Estimated by a model fitted to DFT

| formula | symmetry | case | method | remark | result |
|---|---|---|---|---|---|
| HfO2 | Pca21 | vanadium migration by the interstitial mechanism, polar orthorhombic, charge 0 | estimated DFT (r2SCAN) | - | migration barrier 2.26 eV |
| zircon, ZrSiO4 | - | Mg replacing a Si atom next to a vacancy on the Zr site | estimated HSE06 | - | binding energy (positive if they attract) (Mg_Si(-1) + v_Zr(0) → Mg_Si–v_Zr(-1)) 1.9 eV |
| cubic InP | F-43m | complex of F replacing a P atom and Mg on the In site | ML-HSE06 | shallow levels aren't counted | energy of the +1/0 transition above the valence band top 1.23 eV |
| SiO2 | P3221 | vanadium migration by the interstitial mechanism, α-quartz, charge +3 | estimated HSE06 | - | migration barrier 0.53 eV |
| rock-salt MgO | - | complex of Ga replacing an O atom and Sc on the Mg site | ML-predicted HSE06 | shallow levels aren't counted | ε(+6/+4) referenced to the valence band edge 0.95 eV |
| Cu2O | Pn-3m | migration of interstitial Ta, cuprite, charge +3 | ML-estimated r2SCAN | - | energy barrier for diffusion (excluding formation) 1.16 eV |
| 4H-SiC | P63mc | Mg on Si's site next to Si on C's site | surrogate HSE06 | shallow levels aren't counted | transition level above valence band (+5/+3) 0.1 eV |
| ZnO | P63mc | migration of interstitial Co, wurtzite, charge 0 | surrogate r2SCAN | - | hopping barrier for long-range diffusion 0.43 eV |
| BN | F-43m | Ta in place of one B atom paired with substitutional Zr on the B sublattice | ML-predicted HSE06 | - | binding energy of the pair in charge state +1 1.18 eV |
| monoclinic Ga2O3 | - | complex of Mo substituting for Ga and substitutional S on the O sublattice | ML-predicted HSE06 | - | binding energy with the Fermi level at the conduction band's bottom 0.06 eV |
| GaAs | - | vanadium hopping between interstitial positions, q = +1 | ML-HSE06 | - | migration barrier 0.99 eV |
| Ir | Fm-3m | Pt on the Ir site paired with a Ir vacancy, fcc | ML-r2SCAN | - | migration enthalpy 2.57 eV |
| monoclinic ZrO2 | - | titanium replacing a zirconium atom next to a Li_i interstitial | estimated HSE06 | - | neutral binding energy 2.03 eV |
| β-Si3N4 | - | Ti_Si-C_i pair | ML-HSE06 | shallow levels aren't counted | transition level above valence band (0/-1) 3.18 eV |
| zinc-blende CdTe | F-43m | one B atom in place of a host Cd atom with Sr on the Cd sublattice as its nearest neighbour | estimated HSE06 | - | pair binding energy at total charge +1 0.24 eV |
| rhombohedral perovskite LaAlO3 | - | substitutional Ni on the Al sublattice paired with Sr in place of one Al atom | ML-predicted HSE06 | - | defect-pair binding energy for Ni_Al(+1) + Sr_Al(-1) → Ni_Al–Sr_Al(0) 0.51 eV |